VAg2LiO4 (Pna21) by ML-r2SCAN+U → average phonon wavenumber 325 cm^-1
GaAuRb2F6 (C2/m) by ML-DFT (r2SCAN) → average phonon wavenumber 212 cm^-1
NaSi2H5O5N2 (R3m) by ML-DFT (r2SCAN) → average phonon wavenumber 942 cm^-1
MoCrCuO6 (P42nm) by ML-DFT (r2SCAN) → average phonon wavenumber 386 cm^-1